Surrogate-model predictions for real and hypothetical materials

ML-DFT (r2SCAN) gives the (1 2 1) face of tetragonal TlAgMgHgS4 [I-4] a surface energy per unit area of 0.44 J/m².